Estimated by a model fitted to DFT

Formula; Space group; Case; Functional; Remark; Result
quartz (SiO2); P3221; Fe_Si substitution next to a Ga atom occupying a Si site; ML-HSE06; -; complex binding energy for total charge +1 0.6 eV
monoclinic HfO2; P21/c; N on O's site next to interstitial Co; estimated HSE06; shallow levels aren't counted; transition level above valence band (+6/+5) 0.77 eV
hafnon, HfSiO4; -; nearest-neighbor pair of Si on the O site and Br replacing an O atom; estimated HSE06; -; binding energy (positive if they attract) (between neutral defects) 3.28 eV
silicon; -; Se_Si-Cr_i complex; surrogate HSE06; -; binding energy (positive if they attract) (Se_Si(0) + Cr_i(0) → Se_Si–Cr_i(0)) 0.98 eV
wurtzite BeO; -; diffusing Cr interstitials with charge +1; ML-estimated HSE06; -; hopping barrier for long-range diffusion 1.74 eV
monoclinic ZrO2; -; Cl at an interstitial site adjacent to substitutional Ge on the Zr site; ML-HSE06; shallow levels aren't counted; energy of the +3/+2 transition below the conduction band bottom 4.88 eV
sapphire (Al2O3); -; interstitial carbon beside substitutional indium on the aluminum sublattice; ML-HSE06; shallow levels aren't counted; ε(+4/+2) above the valence band maximum 2.02 eV
4H-SiC; -; Co substituting C and migrating via a C vacancy [0]; ML-predicted HSE06; -; diffusion barrier 4.2 eV
wurtzite ZnO; P63mc; C on Zn's site next to Cu on Zn's site; ML-predicted HSE06; -; neutral complex dissociation energy 0.8 eV
bixbyite In2O3; -; first-neighbour pair formed by W substituting for In and the Ti_In substitutional defect; ML-HSE06; -; binding energy at E_F = the host's own trapped hole's level -0.75 eV
bulk 2H-WSe2; -; diffusing Sb interstitials with charge +3; surrogate r2SCAN; -; migration enthalpy 1.58 eV
β-Ga2O3; C2/m; Cu substituting for Ga paired with Zr at a Ga site; estimated HSE06; -; binding energy (positive if they attract) (Cu_Ga(+1) + Zr_Ga(+1) → Cu_Ga–Zr_Ga(+2)) -0.18 eV
zircon-type ZrSiO4; -; interstitial Be beside a Zn atom occupying a Zr site; ML-estimated HSE06; shallow levels aren't counted; +1/0 level relative to the VBM 0.4 eV
wurtzite GaN; -; Y atom occupying a Ga site beside Ca in place of one Ga atom; estimated HSE06; -; binding energy with the Fermi level at mid-gap -0.07 eV
2H-WS2; P63/mmc; extra, interstitial K atom beside a W vacancy; estimated HSE06; -; association energy for v_W(-3) + K_i(+1) → v_W–K_i(-2) 2.13 eV
beta-Si3N4; -; As on Si's site next to P on N's site; estimated HSE06; shallow levels aren't counted; -1/-3 charge-state transition energy above the VBM 5.07 eV